crystal, functional, remark, result
a-Sc0.9Ta0.1O1.6 deposited on InP, ML-r2SCAN with hybrid band edges, a learned potential made the glass; this method failed a lab check, conduction band offset (Sc0.9Ta0.1O1.6 relative to InP) 2.52 eV
a-Ca0.9Mg0.1O deposited on 1L-WSe2, ML-r2SCAN with hybrid band edges, a learned potential made the glass; this method failed a lab check, conduction band offset (Ca0.9Mg0.1O1 relative to WSe2) 2.51 eV
a-Sn0.9Al0.1O1.95 deposited on 1L-MoS2, ML-r2SCAN with hybrid band edges, a learned potential made the glass; this method failed a lab check, conduction band offset (Sn0.9Al0.1O1.95 relative to MoS2) -1.33 eV
a-Hf2Pr2O7 deposited on 1L-MoSe2, ML-r2SCAN with hybrid band edges, a learned potential made the glass; this method failed a lab check; 4f levels left out, conduction band offset (Hf2Pr2O7 relative to MoSe2) 2.94 eV
a-Y2O3 deposited on Ga2AsP, ML-r2SCAN with hybrid band edges, a learned potential made the glass; this method failed a lab check, conduction band offset (Y2O3 relative to Ga2AsP) 1.25 eV
a-Al0.8Sr0.2O1.4 deposited on Si, ML-r2SCAN with hybrid band edges, a learned potential made the glass; this method failed a lab check, conduction band offset (Al0.8Sr0.2O1.4 relative to Si) 1.62 eV
amorphous Hf0.9Sm0.1O1.95 on 4H-SiC, ML-r2SCAN with hybrid band edges, a learned potential made the glass; this method failed a lab check; 4f levels left out, conduction band offset (Hf0.9Sm0.1O1.95 relative to 4H-SiC) 0.80 eV
a-Ba2Y2S5 deposited on 4H-SiC, ML-r2SCAN with hybrid band edges, a learned potential made the glass; this method failed a lab check, conduction band offset (Ba2Y2S5 relative to 4H-SiC) -0.11 eV
a-Ca0.7Nb0.3O1.45 deposited on GaN, ML-r2SCAN with hybrid band edges, a learned potential made the glass; this method failed a lab check, conduction band offset (Ca0.7Nb0.3O1.45 relative to GaN) 1.42 eV
amorphous Dy0.6In0.4O1.5 on GaN, ML-r2SCAN with hybrid band edges, a learned potential made the glass; this method failed a lab check; 4f levels left out, conduction band offset (Dy0.6In0.4O1.5 relative to GaN) -0.27 eV
a-Sc0.8Hf0.2O1.6 deposited on 1L-WS2, ML-r2SCAN with hybrid band edges, a learned potential made the glass; this method failed a lab check, conduction band offset (Sc0.8Hf0.2O1.6 relative to WS2) 2.29 eV
a-SiZnO3 deposited on InAlAs2, ML-r2SCAN with hybrid band edges, a learned potential made the glass; this method failed a lab check, conduction band offset (SiZnO3 relative to InAlAs2) 1.16 eV
a-Sm2O3 deposited on Ge, ML-r2SCAN with hybrid band edges, a learned potential made the glass; this method failed a lab check; 4f levels left out, conduction band offset (Sm2O3 relative to Ge) 2.30 eV
amorphous Zn0.9Ta0.1O0.7N0.3 on 4H-SiC, ML-r2SCAN with hybrid band edges, a learned potential made the glass; this method failed a lab check, conduction band offset (Zn0.9Ta0.1O0.7N0.3 relative to 4H-SiC) -1.56 eV
a-La0.6Si0.4O1.03N0.44 deposited on InGaAs2, "ML-r2SCAN with hybrid band edges, after melting in r2SCAN", this method failed a lab check, conduction band offset (La0.6Si0.4O1.03N0.44 relative to InGaAs2) 2.69 eV
a-La0.6Zn0.4O1.3 deposited on InGaAs2, ML-r2SCAN with hybrid band edges, a learned potential made the glass; this method failed a lab check, conduction band offset (La0.6Zn0.4O1.3 relative to InGaAs2) 2.11 eV
a-Al0.7Ge0.3O0.37N0.86 deposited on GaN, ML-r2SCAN with hybrid band edges, a learned potential made the glass; this method failed a lab check, conduction band offset (Al0.7Ge0.3O0.37N0.86 relative to GaN) 1.10 eV
amorphous Si0.9Zn0.1O1.9 on Si3Ge, ML-r2SCAN with hybrid band edges, a learned potential made the glass; this method failed a lab check, conduction band offset (Si0.9Zn0.1O1.9 relative to Si3Ge) 2.89 eV
a-Ti0.6In0.4O1.8 deposited on GaN, ML-r2SCAN with hybrid band edges, a learned potential made the glass; this method failed a lab check, conduction band offset (Ti0.6In0.4O1.8 relative to GaN) 0.39 eV
a-Ra0.6Nd0.4O1.2 deposited on GaN, ML-r2SCAN with hybrid band edges, a learned potential made the glass; this method failed a lab check; 4f levels left out, conduction band offset (Ra0.6Nd0.4O1.2 relative to GaN) 0.91 eV
amorphous In0.8Si0.2O1.6 on monolayer WSe2, ML-r2SCAN with hybrid band edges, a learned potential made the glass; this method failed a lab check, conduction band offset (In0.8Si0.2O1.6 relative to WSe2) -1.17 eV
a-Hf0.8Zr0.2O1.22N0.52 deposited on GaN, ML-r2SCAN with hybrid band edges, a learned potential made the glass; this method failed a lab check, conduction band offset (Hf0.8Zr0.2O1.22N0.52 relative to GaN) 0.97 eV
a-Zr0.8Mg0.2O1.8 deposited on GaN, ML-r2SCAN with hybrid band edges, a learned potential made the glass; this method failed a lab check, conduction band offset (Zr0.8Mg0.2O1.8 relative to GaN) 1.46 eV
a-B0.8Al0.2O1.5 deposited on Ge, ML-r2SCAN with hybrid band edges, a learned potential made the glass; this method failed a lab check, conduction band offset (B0.8Al0.2O1.5 relative to Ge) 4.72 eV